Ru<sub>2</sub>Dy<sub>3</sub>Ge<sub>3</sub> [Cmcm]; ML-r²SCAN; formation enthalpy: -0.85 eV atom⁻¹